# Estimates from a network trained on simulations

Compound, Method, Remark, Result
Ge₃₃As₂₆Se₄₁ glass, ML-r2SCAN with HSE06's shift, a learned potential made the glass; this method failed a lab check, estimated Tauc gap 1.02 eV
Sr0.5Ca0.5HfO3/NaSbO3 on K0.5Na0.5NbO3(001), an ML model of a dielectric-dependent hybrid + SOC, this method failed a lab check, hole barrier from the first layer into the second 0.33 eV